NbPS (Immm)
functional: ML-r2SCAN meta-GGA
plasma energy ħω_p (r2SCAN): 2.96 eV

TaB₂ (101̄1) [P6/mmm]/AgInS₂ (101) [I4̄2d], lattice match 4
functional: ML-r²SCAN+rVV10 with HSE06 band edges
remark: this method failed a lab check
electron barrier height: 0.12 eV

P63mc ZnO(11-20) on Pnma LaInO3(110)
functional: ML-r²SCAN+rVV10 with HSE06 band edges
valence-band offset (film minus the substrate): 0.17 eV

glassy Se-Ge-Te-Si (28 at.% Ge, 27 at.% Te and 11 at.% Si, balance Se)
functional: ML-r²SCAN+rVV10
remark: a learned potential made the glass
ρ: 4.54 g/cc

interface of BiGaO₃ with K₀.₅Na₀.₅SbO₃ on CaTiO₃(001)
functional: an ML model of a dielectric-dependent hybrid+SOC
remark: this method failed a lab check
valence-band offset (first layer minus the second layer): 1.83 eV

amorphous Hf0.7Ni0.3O1.7 on monolayer WSe2
functional: ML-r²SCAN with hybrid band edges
remark: a learned potential made the glass; this method failed a lab check
conduction-band offset (insulator minus the semiconductor): 1.39 eV

Be₃W electrode on a-ZrO₂
functional: ML-r2SCAN meta-GGA
remark: a learned potential made the glass
unrelaxed interfacial separation energy per unit area: 3.41 J m-2

amorphous Mg63Si37 oxynitride with 48% N
functional: ML-r²SCAN+rVV10
remark: a learned potential made the glass
ρ: 2.89 g/cc

triclinic N₂₄H₄₄Cs₂O₁₀ (P1̄)
functional: ML-r²SCAN+rVV10
predicted energy gap: 1.55 eV

cubic Ag₃V₄F₁₂ (Im3̄)
functional: ML-r2SCAN meta-GGA
remark: without LO-TO splitting
highest phonon wavenumber at q = 0 (without LO–TO splitting): 488 cm⁻¹

glassy Si₁₇.₆Ti₁₁.₄P₅.₅O₅₂.₃N₁₃.₁
functional: ML-r2SCAN meta-GGA
remark: a learned potential made the glass
static relative permittivity: 8.6

C16H18CoN4O12 (P-1)
functional: ML-HSE06 hybrid DFT
predicted energy gap: 3.23 eV

monoclinic Ga₂HfGe₇Te₁₂ (P2₁/c)
functional: ML-r²SCAN+rVV10
predicted energy gap: 0.49 eV

monoclinic NaTa₂O₆ (C2/m)
functional: ML-r2SCAN meta-GGA
conduction-band effective mass: 6.1 mₑ

ErAu/Si (100) interface, with interfacial Se
functional: ML-r²SCAN with HSE06 band edges
remark: this method failed a lab check; 4f levels left out
electron barrier height: 0.17 eV

tetragonal Ti₁₀Al₂Zn₃Pd₉Rh₆ (P4mm), (112) surface plane
functional: ML-r2SCAN meta-GGA
surface formation energy: 1.82 J m-2